# Neural-network predictions for materials that may not exist (not first-principles results)

| Crystal | Functional | Remark | Ideal work of separation (W_sep) [J/m²] |
|---|---|---|---|
| W(110) on Ga2O3(11−20) (corundum structure) | ML-r²SCAN+rVV10 | this method failed a lab check | 2.73 |
| NiAl(110) on top of Sr-ended SrZrO3(010) | ML-r²SCAN+rVV10 | this method failed a lab check | 1.14 |
| Zr(0001) on top of MoO2(100) | ML-r²SCAN+rVV10 | this method failed a lab check | 3.73 |
| Pt3Sn(111) on top of CaTiO3(100) | ML-r²SCAN+rVV10 | this method failed a lab check | 0.87 |
| Re(0001) on top of Si-ended La2SiO5(010) | ML-r²SCAN+rVV10 | this method failed a lab check | 1.15 |
| Ba(110) on top of HfSi(210) | ML-r²SCAN+rVV10 | this method failed a lab check | 1.55 |
| CuZn(110) on top of graphite-type C(0001) | ML-r²SCAN+rVV10 | this method failed a lab check | 0.38 |
| Li(110) on top of O-ended PtCoO2(01−11) | ML-r²SCAN+rVV10 | this method failed a lab check | 3.12 |
| Ag(111) on top of Ta2B(101) | ML-r²SCAN+rVV10 | this method failed a lab check | 2.86 |
| RuAl(110) on La-ended La2SiO5(010) (X1 oxyorthosilicate structure) | ML-r²SCAN+rVV10 | this method failed a lab check | 1.10 |
| La(111) on CaO(001) (rock salt structure) | ML-r²SCAN+rVV10 | this method failed a lab check | 0.86 |
| Zn(0001) on top of TaSi2(11−21) | ML-r²SCAN+rVV10 | this method failed a lab check | 2.07 |
| Co(0001) on top of LiTaO3(11−20) | ML-r²SCAN+rVV10 | this method failed a lab check | 1.48 |
| CuPd(110) on top of LaOBr(001) | ML-r²SCAN+rVV10 | this method failed a lab check | 0.58 |
| Au(111) on top of C49-type TiSi2(001) | ML-r²SCAN+rVV10 | this method failed a lab check | 2.56 |
| Al3Sc(111) on top of B-ended AlB2(10−14) | ML-r²SCAN+rVV10 | this method failed a lab check | 2.42 |
| Cd(0001) on top of WO2(111) | ML-r²SCAN+rVV10 | this method failed a lab check | 0.91 |
| Tl(0001) on top of Ni2Si(210) | ML-r²SCAN+rVV10 | this method failed a lab check | 1.64 |
| Os(0001) on top of Zr-ended SrZrO3(101) | ML-r²SCAN+rVV10 | this method failed a lab check | 1.61 |
| CuPd(110) on MoSi2(001) (molybdenum disilicide structure) | ML-r²SCAN+rVV10 | this method failed a lab check | 3.89 |
| Y(0001) on Y2SiO5(−111) (X2 oxyorthosilicate structure) | ML-r²SCAN+rVV10 | this method failed a lab check | 1.64 |
| Ta(110) on top of LiYF4(112) | ML-r²SCAN+rVV10 | this method failed a lab check | 0.77 |
| Re(0001) on top of Na2O(111) | ML-r²SCAN+rVV10 | this method failed a lab check | 0.60 |
| Bi(0001) on top of PtSi(011) | ML-r²SCAN+rVV10 | this method failed a lab check | 0.93 |
| CuAu(101) on top of Na2O(111) | ML-r²SCAN+rVV10 | this method failed a lab check | 0.58 |
| Tl(0001) on top of ZrN(110) | ML-r²SCAN+rVV10 | this method failed a lab check | 1.67 |
| Co(0001) on top of Ta2Si(112) | ML-r²SCAN+rVV10 | this method failed a lab check | 4.30 |
| Ru(0001) on top of Mo-ended Mo2B(001) | ML-r²SCAN+rVV10 | this method failed a lab check | 5.77 |
| Ca(001) on top of Ni2Si(101) | ML-r²SCAN+rVV10 | this method failed a lab check | 2.36 |
| Mo(110) on top of Ti-ended Ti2AlC(0001) | ML-r²SCAN+rVV10 | this method failed a lab check | 5.19 |
| TiN(001) on OsB2(210) (ruthenium diboride structure) | ML-r²SCAN+rVV10 | this method failed a lab check | 2.11 |
| Pb(111) on top of HfN(001) | ML-r²SCAN+rVV10 | this method failed a lab check | 1.47 |